Estimates for ideal, clean interfaces

* orthorhombic CaAg(010) on rhombohedral BaGeF6(11-20): ML-predicted r2SCAN+rVV10 (remark: this method failed a lab check: work of separation) work of separation 0.7 J/m²
* orthorhombic KAuO2(011) on TiO2(100) (P4_2/mnm): ML-predicted r2SCAN+rVV10 work of separation 0.73 J/m²
* P-421c Pd4S(001) on I4/mmm SrO2(001): ML-predicted r2SCAN+rVV10 (remark: this method failed a lab check: work of separation) work of separation 1.13 J/m²
* Al(001)–rock salt-structured ZrN(001) interface: ML-predicted r2SCAN+rVV10 (remark: this method has passed no lab check, and failed one on pairs that react) work of separation 1.84 J/m²
* trigonal PtTe2(0001) on cubic Na2Se(111): ML-predicted r2SCAN+rVV10 (remark: this method failed a lab check: work of separation) work of separation 0.28 J/m²
* cubic ScRh3(100) on tetragonal CuInS2(101): ML-predicted r2SCAN+rVV10 (remark: this method failed a lab check: work of separation) work of separation 2.61 J/m²
* cubic Nb3Ge(111) on GaSe(0001) (P-6m2): ML-predicted r2SCAN+rVV10 (remark: this method failed a lab check: work of separation) work of separation 1.4 J/m²
* Pm-3n Nb3Sn(100) on P21/m HfS3(001): ML-predicted r2SCAN+rVV10 (remark: this method failed a lab check: work of separation) work of separation 2.34 J/m²
* hexagonal Mg(10-10) on monoclinic InTaO4(110): ML-predicted r2SCAN+rVV10 (remark: this method failed a lab check: work of separation) work of separation 2.1 J/m²
* hexagonal CuS(0001) on rhombohedral RbSmSe2(0001): ML-predicted r2SCAN+rVV10 (remark: this method failed a lab check: work of separation) work of separation 0.42 J/m²
* cubic Na2O(110) on tetragonal LaCuOS(001): ML-predicted r2SCAN+rVV10 work of separation 1.25 J/m²
* orthorhombic HfGeTe4(010) on tetragonal CuGaSe2(110): ML-predicted r2SCAN+rVV10 work of separation 0.29 J/m²
* tetragonal BiOBr(001) on rhombohedral ScBO3(10-14): ML-predicted r2SCAN+rVV10 work of separation 0.32 J/m²
* Sr(111)–V-terminated cubic perovskite-structured SrVO3(001) interface: ML-predicted r2SCAN+rVV10 (remark: this method has passed no lab check, and failed one on pairs that react) work of separation 2.26 J/m²
* hexagonal Er(0001) on hexagonal Ti3SiC2(0001): ML-predicted r2SCAN+rVV10 work of separation 4.12 J/m²
* P6422 TaSi2(10-10) on P4/mcc NbTe4(100): ML-predicted r2SCAN+rVV10 work of separation 1.54 J/m²
* rhombohedral Ti2O3(0001) on hexagonal MgMoN2(0001): ML-predicted r2SCAN+rVV10 (remark: this method failed a lab check: work of separation) work of separation 1.41 J/m²
* Pm-3m CuAu3(111) on Pm-3m ScAl3(100): ML-predicted r2SCAN+rVV10 work of separation 2.95 J/m²
* cubic CoGa(110) on tetragonal PbClF(001): ML-predicted r2SCAN+rVV10 (remark: this method failed a lab check: work of separation) work of separation 0.4 J/m²
* Ir(001)–ζ-Fe2N-structured Mo2C(110) interface: ML-predicted r2SCAN+rVV10 (remark: this method has passed no lab check, and failed one on pairs that react) work of separation 5.4 J/m²
* hexagonal AuSn(10-11) on cubic SmRh(111): ML-predicted r2SCAN+rVV10 work of separation 2.66 J/m²
* hexagonal WC(11-20) on cubic LaNi2(100): ML-predicted r2SCAN+rVV10 work of separation 3.79 J/m²
* cubic MgAg(100) on cubic ThP(100): ML-predicted r2SCAN+rVV10 work of separation 1.41 J/m²
* cubic CoGa(110) on hexagonal PtSn(10-10): ML-predicted r2SCAN+rVV10 work of separation 2.11 J/m²
* cubic YSb(100) on rhombohedral PdCoO2(01-15): ML-predicted r2SCAN+rVV10 work of separation 2.22 J/m²
* Fm-3m NaI(100) on P63/mmc MoTe2(0001): ML-predicted r2SCAN+rVV10 work of separation 0.24 J/m²
* tetragonal Cr5B3(001) on rhombohedral NaInS2(10-14): ML-predicted r2SCAN+rVV10 (remark: this method failed a lab check: work of separation) work of separation 2.91 J/m²
* Fm-3m Rh(100) on Cmc21 Bi2GeO5(110): ML-predicted r2SCAN+rVV10 (remark: this method failed a lab check: work of separation) work of separation 1.67 J/m²
* orthorhombic CaAg(010) on hexagonal AlB2(0001): ML-predicted r2SCAN+rVV10 work of separation 2.18 J/m²
* cubic ThN(100) on orthorhombic YF3(111): ML-predicted r2SCAN+rVV10 (remark: this method failed a lab check: work of separation) work of separation 1.19 J/m²
* orthorhombic LaRh(001) on hexagonal NbN(10-11): ML-predicted r2SCAN+rVV10 work of separation 2.94 J/m²
* cubic MgAu(110) on hexagonal MoSe2(0001): ML-predicted r2SCAN+rVV10 (remark: this method failed a lab check: work of separation) work of separation 0.62 J/m²